# Properties predicted by machine learning (not calculations)

With ML-r2SCAN+rVV10 and HSE06, we obtain for Sr4SeS3 (P4/mmm) a static dielectric constant κ of 10. With ML-r²SCAN, we obtain for the (010) surface of BaTiSeS2 (C2221) a work function φ of 4.5 eV.